Rough figures, taken from calculations and perturbed at random.

The CBO (PdSe − Cu2ZnGeSe4) that approximate r²SCAN+rVV10 with HSE06 band edges assigns to a PdSe(001) [P42/mbc]/Cu2ZnGeSe4(001) [I-42m] junction is -0.26 eV.
Checked the approximate r²SCAN+rVV10 with HSE06 band edges CBO (Sb2Te3 − CuAlS2) for a Sb2Te3(0001) [R-3m]/CuAlS2(110) [I-42d] junction and got about -2.24 eV.
Going by approximate r²SCAN+rVV10 with HSE06 band edges, the CBO (Ba3As2O8 − MoS2) for a Ba3As2O8(0001) [R-3m]/MoS2(0001) [P63/mmc] junction should be about 5.0 eV.
Checked the approximate r²SCAN+rVV10 with HSE06 band edges CBO (InP − Sb2TeSe2) for an InP(111)B [F-43m]/Sb2TeSe2(0001) [R3m] junction and got about 1.1 eV.
The predicted CBO (SiC − MoS2) for a 6H SiC(0001)B/MoS2(0001) [P63/mmc] junction, using approximate r²SCAN+rVV10 with HSE06 band edges, is 0.90 eV.
In approximate r²SCAN+rVV10 with HSE06 band edges, the CBO (MoS2 − LaSeF) associated with a MoS2(0001) [P63/mmc]/LaSeF(0001) [P63/mmc] junction is -1.99 eV.
For a Ca2Ge(100) [Pnma]/ScVO4(110) [I41/amd] junction, the approximate r²SCAN+rVV10 with HSE06 band edges CBO (Ca2Ge − ScVO4) is 0.42 eV.
